Estimates, from a fitted model

# ML-estimated Young's modulus [GPa]; ML-estimated modulus of compression [GPa]; ML-estimated highest phonon frequency [meV]
Tl2Yb: 47.4 42.0 14.9
Nd4Mo2Cd0.873Au0.097Si4: 137 95 46.0
AlCoB: 276 176 95.3
InB12: 372 192 142
AlHoSiO5: 223 159 129
WTlLi9N6: 115 71 103
Fe6GaSi: 192 151 42.1
NbLuCa2S6: 87 67 49.1